formula, symmetry, system, theory, result
monoclinic TiTe3 (12-3), P21/m, -, ML-r2SCAN, adsorption energy of NH3 calculated with the r²SCAN functional -0.58 eV
tetragonal Gd2Ti9Be2C12 (100), P42/mbc, -, ML-r2SCAN, H adsorption energy (r2SCAN) -1.32 eV
Ta4Ir5, Immm, (001) surface, an ML model of the study of adsorption in HSE06+D4 (starting from r2SCAN's structures), energy of adsorption of OH from the D4-corrected HSE06 hybrid functional -1.39 eV
Li2AcInSe4, I-42m, (102) surface, ML-RPBE, RPBE adsorption energy of N 1.88 eV
rhombohedral AlNiFe4 (10-11), R3m, -, ML-RPBE, RPBE adsorption energy of O -0.73 eV
Cd3ZnTe4, P-43m, (100) surface, ML-RPBE, RPBE adsorption energy of H 1.49 eV
TaMo2O8, P-3m1, (0001) surface, an ML model of the study of adsorption in HSE06 (starting from r2SCAN's structures), HSE06 adsorption energy of H 0.13 eV
hexagonal Y5AsSe4 (11-20), P63cm, -, an ML model of the study of adsorption in HSE06 (starting from r2SCAN's structures), ΔE_ads(CO) at the HSE06 level -1.42 eV
orthorhombic YN4Ir (110), Cmmm, -, ML-RPBE, RPBE adsorption energy of H -0.06 eV
cubic Sr3Ru3C (111), Fd-3m, -, ML-RPBE, RPBE adsorption energy of H -0.75 eV
rhombohedral Ca2Rh2Zn (0001), R-3m, -, ML-r2SCAN, adsorption energy of CH3 calculated with the r²SCAN functional 0.34 eV
trigonal Mg2InCo3Cu2Te12 (0001), P-31m, -, ML-RPBE, RPBE adsorption energy of C 4.24 eV
tetragonal CoRh4Ir5 (112), P4/mmm, -, ML-RPBE, "CH3 adsorption energy using the revised PBE functional of Hammer, Hansen and Nørskov 0.67 eV"
tetragonal Pt5ZnS (001), P4/mmm, -, ML-RPBE, RPBE adsorption energy of N 0.58 eV
monoclinic Rh8AlTe7 (011), Cm, -, ML-RPBE, "CO adsorption energy using the revised PBE functional of Hammer, Hansen and Nørskov -1.50 eV"
tetragonal V4Mn5 (001), I4/mmm, -, ML-RPBE, RPBE adsorption energy of H -0.51 eV
spinel FeCr2O4 (100), -, -, an ML model of the study of adsorption in HSE06 (starting from r2SCAN's structures), ΔE_ads(OH) at the HSE06 level -0.64 eV
orthorhombic NiSnSe2 (100), Pmn21, -, ML-RPBE, "CO adsorption energy using the revised PBE functional of Hammer, Hansen and Nørskov -0.56 eV"
rhombohedral Ce4Al3Ga3Pt8 (01-15), R-3m, -, an ML model of the study of adsorption in HSE06 (starting from r2SCAN's structures), ΔE_ads(OH) at the HSE06 level -1.75 eV
cubic ErV4Au (311), F-43m, -, ML-r2SCAN, S adsorption energy (r2SCAN) -3.87 eV
Ti6MoIn5, C2/m, (21-1) surface, an ML model of the study of adsorption in HSE06 (starting from r2SCAN's structures), ΔE_ads(CO) at the HSE06 level -2.56 eV
cubic Ti6IrGa (110), Pm-3, -, ML-r2SCAN, adsorption energy of H2O calculated with the r²SCAN functional -1.13 eV
MnNi4Ga, C2/m, (101) surface, ML-RPBE, "CO adsorption energy using the revised PBE functional of Hammer, Hansen and Nørskov -1.70 eV"
cubic Co7Nb (110), Im-3m, -, an ML model of the study of adsorption in HSE06+D4 (starting from r2SCAN's structures), F adsorption energy (HSE06+D4) -1.53 eV